- Ni1 Sb1 Tb1 (No. 216), technetium substituting for antimony: ML-hybrid DFT (HSE06) (remark: further charges may be stable; 4f levels left out) (0/+) defect level below the bottom of the conduction band 0.5 eV
- As1 Rh1 Te1 (No. 29): ML-DFT (r2SCAN) absolute value of the hydrostatic piezoelectric charge coefficient 0.3 pC/N